Estimated by a model fitted to DFT

4H-SiC, complex of the C vacancy and interstitial Cl
functional: ML-estimated HSE06
binding energy of the neutral pair: 4.33 eV

baddeleyite (ZrO2), Sr_Zr-Fe_i pair
functional: ML-predicted HSE06
binding energy (positive if they attract) (Sr_Zr(0) + Fe_i(+3) → Sr_Zr–Fe_i(+3)): 0.36 eV

α-Al2O3, C substituting for Al next to Re replacing an Al atom
functional: estimated HSE06
binding energy of the -4 complex: 2.02 eV

m-HfO2, nearest-neighbour configuration of substitutional Cu on the Hf site and the Nb-on-Hf substitution
functional: surrogate HSE06
binding energy for Cu_Hf(-3) + Nb_Hf(0) → Cu_Hf–Nb_Hf(-3): 0.3 eV

β-Ga2O3, C substituting for Ga and O at an interstitial site side by side
functional: surrogate HSE06
remark: shallow levels aren't counted
+2/+1 transition level relative to the CBM (downward): 3.02 eV

zinc-blende GaAs (F-43m), Al_Ga-Ti_Ga complex
functional: estimated HSE06
remark: shallow levels aren't counted
transition level above valence band (+1/0): 0.66 eV